A fitted model's guesses for real and hypothetical materials (not simulated directly):

ML-HSE06 hybrid DFT predicts that Ra2PtScO6 (space group Fm-3m) has an estimated energy band gap of 0.0 eV.

ML-r2SCAN meta-GGA predicts that Sc2Pd4SnSi3 (space group P-4m2) has an estimated energy band gap of 0.0 eV.

ML-r²SCAN+rVV10 predicts that Bi₃Se₂ (2L) (remark: this method failed a lab check) has a work of separation of 0.35 J m⁻².

ML-r2SCAN meta-GGA gives the (1 0 0) facet of CdBe₃Te₄ (cadmium beryllium telluride) (space group P4̄3m) (from the bulk band edges) an E_vac − E_VBM of 5.2 eV.

ML-r²SCAN+rVV10 predicts that Cu₃VSe₄(100) deposited on ZnAs(100) (remark: this method failed a lab check) has a work of separation of 0.6 J m⁻².

ML-r²SCAN+rVV10 gives amorphous 45.9Ta₂O₅·29.4La₂O₃·8.3Al₂O₃·16.5HfO₂ (remark: a learned potential made the glass) an elastic modulus of 93 GPa.

an ML model of a dielectric-dependent hybrid + spin-orbit coupling predicts that Ba0.5Sr0.5TiO3/PbSnO3 on SrHfO3(001) (remark: this method failed a lab check) has a conduction band lineup (second layer measured from the first layer) of 0.1 eV.

ML-r2SCAN meta-GGA predicts that Sr2SnO4 (space group Pbam) has an incompressibility of 116 GPa.

ML-r²SCAN with HSE06 band edges predicts that a TiS/SiGe(001) Schottky junction (remark: this method failed a lab check) has an Ec − EF at the interface of 0.7 eV.

ML-r²SCAN with HSE06's shift predicts that a-Hf₀.₆₄Y₀.₃₆O₀.₇₂₈N₀.₇₂₈ (remark: a learned potential made the glass; this method failed a lab check) has an estimated Eg (Tauc) of 3.2 eV.

ML-r2SCAN meta-GGA predicts that Cu₃NbO₄ (copper niobium oxide) (space group C2/c) has an isotope-pure κph at T = 300 K, averaged over directions (BTE, r2SCAN) of 2.1 W/m-K.

ML-r2SCAN meta-GGA predicts that a ZrNi₂Ga/AlP(110) Schottky junction has a specific interface energy γi of 0.5 J m⁻².